Task: estimate the ML-r2SCAN result for KH4C2NbO6 (P21).
Answer: electronic permittivity 2.74

Task: estimate the ML-r2SCAN result for the (001) surface of TlRh3O6 (Cmmm).
Answer: work function 4.86 eV

Task: estimate the ML-r2SCAN result for Mg3Te2Se (Cc).
Answer: electronic permittivity by r2SCAN 4.80

Task: estimate the ML-r2SCAN+rVV10 with HSE06 band edges result for monolayer WSi2N4/IrO2(110) (remark: this method failed a lab check).
Answer: electron barrier 2.16 eV

Q: What does ML-HSE06 give for amorphous Ga31Te12Se57 (remark: a learned potential made the glass)?
A: The estimated gap without tail states is 1.94 eV.

Q: What does ML-r2SCAN and r2SCAN+rVV10 give for Rb2AgAsS4 (P-1)?
A: The electronic permittivity is 4.24.

Q: What does ML-r2SCAN give for Li2MnSnS4 (Pc)?
A: The formation energy is -1.08 eV per atom.

Q: What does ML-r2SCAN+rVV10 give for amorphous Si63Co15La11Zr11 oxynitride with 28% N (remark: a learned potential made the glass)?
A: The formation energy is -2.45 eV/atom.

Q: What does ML-r2SCAN+rVV10 give for amorphous 81.7SnO2·17.2Al2O3·1.2In2O3 (remark: a learned potential made the glass)?
A: The formation energy is -2.11 eV/atom.

Task: estimate the ML-HSE06 result for BiIrSe3 (P21/m).
Answer: estimated band gap 0.60 eV

Q: What does ML-r2SCAN give for the (120) surface of Na2AlBO4 (Pmc21) (from the bulk band edges)?
A: The ionization energy is 5.62 eV.

Q: What does ML-r2SCAN+rVV10 give for TiN(100)/CdTe(110) (remark: this method failed a lab check)?
A: The work of separation is 0.54 J/m².